Estimates for ideal, clean interfaces

Crystal & Functional & Remark & Result \\
\hline
Fm-3m ZrB12(111) on Fm-3m Li3Sb(111) & surrogate r2SCAN+rVV10 & this method failed a lab check: work of separation & ideal work of separation (W_sep) 1.94 J/m^2 \\
orthorhombic vanadium monoboride (111)/orthorhombic diniobium carbide (100) stack & surrogate r2SCAN+rVV10 & - & ideal work of separation (W_sep) 3.8 J/m^2 \\
orthorhombic scandium monogermanide (001)/L10 platinum manganese (110) stack & surrogate r2SCAN+rVV10 & - & ideal work of separation (W_sep) 2.96 J/m^2 \\
P42/mnm MgF2(100) on I41/amd TbPO4(100) & surrogate r2SCAN+rVV10 & - & ideal work of separation (W_sep) 0.84 J/m^2 \\
CuZn(110) on TiN(110) (rock salt structure) & surrogate r2SCAN+rVV10 & this method has passed no lab check, and failed one on pairs that react & separation work 2.82 J/m^2 \\
I4/mmm Ba2SnO4(001) on P4mm BaTiO3(110) & surrogate r2SCAN+rVV10 & - & ideal work of separation (W_sep) 0.61 J/m^2 \\
cubic ZrMo₂(100)/hexagonal scandium diboride (11-20) stack & surrogate r2SCAN+rVV10 & - & ideal work of separation (W_sep) 4.99 J/m^2 \\
Fd-3m Fe3O4(100) on I4/mmm Hf3Te2(001) & surrogate r2SCAN+rVV10 & - & ideal work of separation (W_sep) 0.58 J/m^2 \\
I41/amd Sn(101) on Immm V3B4(001) & surrogate r2SCAN+rVV10 & - & ideal work of separation (W_sep) 3.23 J/m^2 \\
Fm-3m Al(111) on P4/mbm Nb3Si2(111) & surrogate r2SCAN+rVV10 & - & ideal work of separation (W_sep) 3.36 J/m^2 \\
bcc vanadium(110)/hexagonal ruthenium(10-10) stack & surrogate r2SCAN+rVV10 & - & ideal work of separation (W_sep) 6.05 J/m^2 \\
film of ruthenium aluminide (110) on lanthanum gallate (100) & surrogate r2SCAN+rVV10 & this method failed a lab check: a work of adhesion's change between two substrates & separation work 2.26 J/m^2 \\
tetragonal yttrium disilicide (001)/orthorhombic distrontium germanide (001) stack & surrogate r2SCAN+rVV10 & this method failed a lab check: work of separation & ideal work of separation (W_sep) 1.36 J/m^2 \\
hexagonal dysprosium(10-10)/tetragonal zirconium dihydride (101) stack & surrogate r2SCAN+rVV10 & - & ideal work of separation (W_sep) 2.12 J/m^2 \\
trigonal zirconium ditelluride (0001)/α-BaCu₂S₂(101) stack & surrogate r2SCAN+rVV10 & this method failed a lab check: work of separation & ideal work of separation (W_sep) 0.51 J/m^2 \\
R-3m RbTmO2(0001) on F-43m ZnTe(110) & surrogate r2SCAN+rVV10 & - & ideal work of separation (W_sep) 0.24 J/m^2 \\